Machine-learning estimates for real and hypothetical materials

With ML-r²SCAN, we obtain for BaSrLuNbO<sub>6</sub> [No. 216] a hole mass of 1.97 m0.
With ML-r2SCAN+U, we obtain for YCrPuO<sub>6</sub> [No. 163] a hole mass of 5.9 m0.